Learned estimates of DFT results

## glassy Y0.37Lu0.29Hf0.25Al0.09O1.625
ML-r²SCAN+rVV10 results
remark: a learned potential made the glass
Young's modulus: 124 GPa

## amorphous Si57N25C18 at 2.785 g/cm³
ML-r²SCAN+rVV10 results
remark: a learned potential made the glass
Young's modulus: 222 GPa

## glassy Ge42Se17Te41
ML-r²SCAN+rVV10 results
remark: a learned potential made the glass
Young's modulus: 24.7 GPa

## amorphous Zr76Si13Ta11 at 1.926 g/cm³
ML-r²SCAN+rVV10 results
remark: a learned potential made the glass
Young's modulus: 85 GPa

## glassy Sn0.58Zr0.16In0.13Si0.13O1.935
ML-r²SCAN+rVV10 results
remark: a learned potential made the glass
Young's modulus: 118 GPa

## glassy As10Ga24Sb34Te32
ML-r²SCAN+rVV10 results
remark: a learned potential made the glass
Young's modulus: 33.5 GPa

## glassy Al0.5Ti0.35Ta0.15O1.825
ML-r²SCAN+rVV10 results
remark: a learned potential made the glass
Young's modulus: 134 GPa

## glassy Ge0.69In0.18Si0.13O1.91
ML-r²SCAN+rVV10 results
remark: a learned potential made the glass
Young's modulus: 57 GPa

## glassy Si0.5Sb0.4Ge0.1
ML-r²SCAN+rVV10 results
remark: a learned potential made the glass
Young's modulus: 61 GPa

## glassy Sr0.69Si0.26Al0.05O1.285
ML-r²SCAN+rVV10 results
remark: a learned potential made the glass
Young's modulus: 61 GPa

## amorphous Si12Ge16Te64Se8
ML-r²SCAN+rVV10 results
remark: a learned potential made the glass
Young's modulus: 18.4 GPa

## amorphous Al54Y28Si18 oxide
ML-r²SCAN+rVV10 results
remark: a learned potential made the glass
Young's modulus: 116 GPa

## amorphous Ir52Al40Ti8 oxide
ML-r²SCAN+rVV10 results
remark: a learned potential made the glass
Young's modulus: 110 GPa

## amorphous Si63K21P11Mo5 oxide
ML-r²SCAN+rVV10 results
remark: a learned potential made the glass
Young's modulus: 41.8 GPa

## glassy Hf0.39Al0.28Zr0.2Ta0.13O1.925
ML-r²SCAN+rVV10 results
remark: a learned potential made the glass
Young's modulus: 141 GPa

## amorphous Ti64Zn36
ML-r²SCAN results
remark: a learned potential made the glass; the modulus is about 15% above a fully relaxed glass's
Young's modulus: 99 GPa